{"formula": "melt-quenched amorphous (SiO2)0.512(La2O3)0.22(HfO2)0.268", "xc": "ML-r2SCAN with HSE06's shift", "remark": "a learned potential made the glass; this method failed a lab check", "predicted Tauc gap [eV]": 6.09}
{"formula": "melt-quenched amorphous Ga34Te22Se44 (at.%)", "xc": "ML-r2SCAN with HSE06's shift", "remark": "a learned potential made the glass; this method failed a lab check", "predicted Tauc gap [eV]": 1.17}
{"formula": "melt-quenched amorphous (Al2O3)0.403(SiO2)0.45(Y2O3)0.147", "xc": "ML-r2SCAN with HSE06's shift", "remark": "a learned potential made the glass; this method failed a lab check", "predicted Tauc gap [eV]": 6.22}
{"formula": "melt-quenched amorphous (BaO)0.47(SiO2)0.34(CaO)0.19", "xc": "ML-r2SCAN with HSE06's shift", "remark": "a learned potential made the glass; this method failed a lab check", "predicted Tauc gap [eV]": 5.31}
{"formula": "37Nb2O5–63HfO2 glass (mol%)", "xc": "ML-r2SCAN with HSE06's shift", "remark": "a learned potential made the glass; this method failed a lab check", "predicted Tauc gap [eV]": 4.28}
{"formula": "melt-quenched amorphous Si0.82B0.1Zr0.08O1.7N0.17", "xc": "ML-r2SCAN with HSE06's shift", "remark": "a learned potential made the glass; this method failed a lab check", "predicted Tauc gap [eV]": 5.45}
{"formula": "melt-quenched amorphous B0.37Lu0.34Si0.29O0.41N0.83", "xc": "ML-r2SCAN with HSE06's shift", "remark": "a learned potential made the glass; this method failed a lab check", "predicted Tauc gap [eV]": 4.11}
{"formula": "melt-quenched amorphous Hf0.65Si0.31Sr0.04O1.04N0.61", "xc": "ML-r2SCAN with HSE06's shift", "remark": "a learned potential made the glass; this method failed a lab check", "predicted Tauc gap [eV]": 3.86}
{"formula": "amorphous In38Ge23Te39", "xc": "ML-r2SCAN with HSE06's shift", "remark": "a learned potential made the glass; this method failed a lab check", "predicted Tauc gap [eV]": 0.28}
{"formula": "amorphous Al56Ga26Si18 oxynitride with 34% N", "xc": "ML-r2SCAN with HSE06's shift", "remark": "a learned potential made the glass; this method failed a lab check", "predicted Tauc gap [eV]": 4.15}
{"formula": "melt-quenched amorphous (HfO2)0.566(La2O3)0.205(GeO2)0.229", "xc": "ML-r2SCAN with HSE06's shift", "remark": "a learned potential made the glass; this method failed a lab check", "predicted Tauc gap [eV]": 5.43}
{"formula": "melt-quenched amorphous (SiO2)0.785(Al2O3)0.047(GeO2)0.105(TiO2)0.063", "xc": "ML-r2SCAN with HSE06's shift", "remark": "a learned potential made the glass; this method failed a lab check", "predicted Tauc gap [eV]": 5.05}
{"formula": "amorphous Hf81Al12Si7 oxynitride with 66% N", "xc": "ML-r2SCAN with HSE06's shift", "remark": "a learned potential made the glass; this method failed a lab check", "predicted Tauc gap [eV]": 3.15}
{"formula": "melt-quenched amorphous (HfO2)0.758(Bi2O3)0.143(La2O3)0.099", "xc": "ML-r2SCAN with HSE06's shift", "remark": "a learned potential made the glass; this method failed a lab check", "predicted Tauc gap [eV]": 4.01}
{"formula": "melt-quenched amorphous (Al2O3)0.321(SiO2)0.473(Ta2O5)0.206", "xc": "ML-r2SCAN with HSE06's shift", "remark": "a learned potential made the glass; this method failed a lab check", "predicted Tauc gap [eV]": 5.09}
{"formula": "melt-quenched amorphous GaO0.78N0.48", "xc": "ML-r2SCAN with HSE06's shift", "remark": "a learned potential made the glass; this method failed a lab check", "predicted Tauc gap [eV]": 2.74}
{"formula": "melt-quenched amorphous Ge46Si6Sb48 (at.%)", "xc": "ML-r2SCAN with HSE06's shift", "remark": "a learned potential made the glass; this method failed a lab check", "predicted Tauc gap [eV]": 0.27}
{"formula": "amorphous Mo70Ge30 oxide", "xc": "ML-r2SCAN with HSE06's shift", "remark": "a learned potential made the glass; this method failed a lab check", "predicted Tauc gap [eV]": 4.08}
{"formula": "melt-quenched amorphous Zn17Te40S43 (at.%)", "xc": "ML-r2SCAN with HSE06's shift", "remark": "a learned potential made the glass; this method failed a lab check", "predicted Tauc gap [eV]": 0.76}
{"formula": "melt-quenched amorphous Si0.76Sr0.24O1.56N0.14", "xc": "ML-r2SCAN with HSE06's shift", "remark": "a learned potential made the glass; this method failed a lab check", "predicted Tauc gap [eV]": 5.97}
{"formula": "melt-quenched amorphous Hf0.64Pb0.36O1.19N0.3", "xc": "ML-r2SCAN with HSE06's shift", "remark": "a learned potential made the glass; this method failed a lab check", "predicted Tauc gap [eV]": 3.06}
{"formula": "amorphous Si55Ba33B12 oxide", "xc": "ML-r2SCAN with HSE06's shift", "remark": "a learned potential made the glass; this method failed a lab check", "predicted Tauc gap [eV]": 6.21}
{"formula": "melt-quenched amorphous Zr0.49Nb0.34Ba0.17O1.63N0.24", "xc": "ML-r2SCAN with HSE06's shift", "remark": "a learned potential made the glass; this method failed a lab check", "predicted Tauc gap [eV]": 3.78}
{"formula": "amorphous Si60Al27Ti13 oxynitride with 42% N", "xc": "ML-r2SCAN with HSE06's shift", "remark": "a learned potential made the glass; this method failed a lab check", "predicted Tauc gap [eV]": 3.61}
{"formula": "melt-quenched amorphous (Nb2O5)0.37(Al2O3)0.205(ZrO2)0.252(SiO2)0.173", "xc": "ML-r2SCAN with HSE06's shift", "remark": "a learned potential made the glass; this method failed a lab check", "predicted Tauc gap [eV]": 4.38}
{"formula": "80HfO2–11.1B2O3–8.9SiO2 glass (mol%)", "xc": "ML-r2SCAN with HSE06's shift", "remark": "a learned potential made the glass; this method failed a lab check", "predicted Tauc gap [eV]": 5.68}
{"formula": "melt-quenched amorphous Si0.56Al0.25Ca0.19O0.53N0.77", "xc": "ML-r2SCAN with HSE06's shift", "remark": "a learned potential made the glass; this method failed a lab check", "predicted Tauc gap [eV]": 4.84}
{"formula": "melt-quenched amorphous Bi0.69Al0.22La0.09O1.02N0.32", "xc": "ML-r2SCAN with HSE06's shift", "remark": "a learned potential made the glass; this method failed a lab check", "predicted Tauc gap [eV]": 2.69}
{"formula": "melt-quenched amorphous (HfO2)0.42(La2O3)0.166(ZrO2)0.306(Nb2O5)0.108", "xc": "ML-r2SCAN with HSE06's shift", "remark": "a learned potential made the glass; this method failed a lab check", "predicted Tauc gap [eV]": 4.63}
{"formula": "amorphous Fe69Zr25B6 oxide", "xc": "ML-r2SCAN with HSE06's shift", "remark": "a learned potential made the glass; this method failed a lab check", "predicted Tauc gap [eV]": 4.04}
{"formula": "melt-quenched amorphous Si0.51Y0.33Al0.16O0.7N0.7", "xc": "ML-r2SCAN with HSE06's shift", "remark": "a learned potential made the glass; this method failed a lab check", "predicted Tauc gap [eV]": 4.44}
{"formula": "amorphous Si70Te30", "xc": "ML-r2SCAN with HSE06's shift", "remark": "a learned potential made the glass; this method failed a lab check", "predicted Tauc gap [eV]": 1.03}